Estimates, from a fitted model

compound | ML-estimated volume per atom [Å³]
SnGa2Te3 = 30.4
MnH7Si2NCl2O2 = 13.25
Pr2Cr2C3 = 14.51
AuSBr = 26.0
GeSe16I4 = 32.0
LiCuN0.9P0.1 = 10.98
Si7.95Pb0.05H11F2BrN = 15.19
zinc hexafluoroantimonate = 13.62
Bi1.5Sb0.5Te1.36Se1.64 = 30.4
TlBC4P4 = 20.2
Fe2In2O5 = 12.12
SmVB4 = 10.38
Zn2(H4TeO6)(H6TeO6)·2H2O = 9.47
K2HgSn2Te6 (P4/ncc) = 35.8
SiRu16C4 = 12.16
ZnRb3F7 = 17.36
Ba7H3BrFNO3 = 22.9
Pt6Cs5S = 29.9
FeAgSn = 17.64
FeDyP = 16.79
FeRbTe2S7 = 25.7
potassium germyl = 16.83
Ni4Ga3In2Tb = 16.02
Ga6Zn4O13 = 10.60